Machine-learning estimates, not calculations

| compound | functional | remark | result |
|---|---|---|---|
| cubic ScAuSn (110)/stannite Cu2CdGeTe4 (001) | surrogate r2SCAN+rVV10 | - | interface separation energy 1.3 J/m2 |
| Pm-3m ScPd3(111) on Pm-3m VIr3(111) | surrogate r2SCAN+rVV10 | - | interface separation energy 4.7 J/m2 |
| orthorhombic CoB (210)/tetragonal BiOBr (001) | surrogate r2SCAN+rVV10 | this method failed a lab check: work of separation | interface separation energy 0.5 J/m2 |
| monoclinic TiO (20-1)/orthorhombic Sc2S3 (001) | surrogate r2SCAN+rVV10 | this method failed a lab check: work of separation | interface separation energy 1.2 J/m2 |
| Fm-3m Fe3Al(110) on I4/m Ba2CaWO6(110) | surrogate r2SCAN+rVV10 | this method failed a lab check: work of separation | interface separation energy 1.6 J/m2 |
| fcc Rh (110)/cubic C (111) | surrogate r2SCAN+rVV10 | this method failed a lab check: work of separation | interface separation energy 4.7 J/m2 |
| Sn (100) coating on BaWO4 (001) (scheelite type) | surrogate r2SCAN+rVV10 | this method failed a lab check: a work of adhesion's change between two substrates | work of interfacial separation per unit area 0.3 J/m2 |
| hexagonal PtSb (10-11)/orthorhombic ZrSi (111) | surrogate r2SCAN+rVV10 | - | interface separation energy 2.5 J/m2 |